These calculated values have been blurred a little, so none is exact

Q: What does approximate HSE06 give for Zn on Al's site next to a vacancy of N in wurtzite AlN (P63mc)?
A: The complex binding energy (neutral pair from neutral constituents, positive if bound) is 5.25 eV.

Task: estimate the approximate HSE06 result for the Sn_Hf–Sn_Hf complex in baddeleyite-type hafnia.
Answer: complex binding energy (Sn_Hf⁰ + Sn_Hf⁰ ⇌ (Sn_Hf–Sn_Hf)⁰, positive if bound) 0.04 eV